Cl₂I₄TeTl₂ (C2/m) by ML-HSE06 => estimated band gap 2.09 eV